Estimates, from a fitted model

# ML-estimated linear thermal expansion coefficient [10⁻⁶/K]; ML-estimated H_V [GPa]; ML-estimated thermal conductivity k [W/(m K)]
Hf₂Y₂O₅S₂ is 7.1 8 3.54
Ca₂O is 23 2.3 78
Sn₃Sc₄O₁₂ is 8 12 4.23
Ni₂CN is 11 9 22.4